Estimates for ideal, clean interfaces

monoclinic Li3TaO4(001) on kesterite Cu2ZnGeTe4(100) | ML-estimated r²SCAN+rVV10 | work per unit area to separate the interface into two free surfaces 0.28 J m-2
B2 ErMg(111) on α-Ti3AlC2(0001) | ML-estimated r²SCAN+rVV10 | work per unit area to separate the interface into two free surfaces 3.34 J m-2